{"compound": "orthorhombic Ba(XeF2)2(AsF6)2", "space_group": "Pbam", "method": "ML-r2SCAN meta-GGA", "electronic permittivity by r2SCAN": 2.16}